{"formula": "Ba2Se3", "sg": "I41md", "xc": "ML-r²SCAN+rVV10 and r²SCAN", "elastic stiffness constant C13 [GPa]": 25}
{"formula": "hexagonal Mn4NiZnN2", "sg": "P-6m2", "xc": "ML-r²SCAN", "elastic stiffness constant C13 [GPa]": 71}
{"formula": "tetragonal SrIrPdZr2", "sg": "P4/nmm", "xc": "ML-r²SCAN", "elastic stiffness constant C13 [GPa]": 71}
{"formula": "orthorhombic Gd3LuO6", "sg": "Cmc21", "xc": "ML-r²SCAN", "elastic stiffness constant C13 [GPa]": 91}
{"formula": "trigonal ZrCo2Ag2BPb", "sg": "P-3m1", "xc": "ML-r²SCAN", "elastic stiffness constant C13 [GPa]": 59}
{"formula": "Zr4Si2NiIr2", "sg": "P1", "xc": "ML-r²SCAN", "elastic stiffness constant C13 [GPa]": 128}
{"formula": "monoclinic IrAu2F12", "sg": "C2/c", "xc": "ML-r²SCAN", "elastic stiffness constant C13 [GPa]": 18}
{"formula": "YScNi2Au2", "sg": "P-3m1", "xc": "ML-r²SCAN", "elastic stiffness constant C13 [GPa]": 83}
{"formula": "orthorhombic Zr16Ni3Rh4Au9", "sg": "Pmm2", "xc": "ML-r²SCAN", "elastic stiffness constant C13 [GPa]": 111}
{"formula": "hexagonal LiTb5Mg3", "sg": "P63/mcm", "xc": "ML-r²SCAN", "elastic stiffness constant C13 [GPa]": 18}
{"formula": "monoclinic Te10H6CdN10O6", "sg": "C2/c", "xc": "ML-r²SCAN+rVV10", "elastic stiffness constant C13 [GPa]": 15}
{"formula": "tetragonal In12Fe2Pd6Ru3Pt2", "sg": "I4/mmm", "xc": "ML-r²SCAN", "elastic stiffness constant C13 [GPa]": 120}